Mg$_{5}$InBi$_{4}$ [C2/m] | ML-PBEsol | bulk modulus: 38 GPa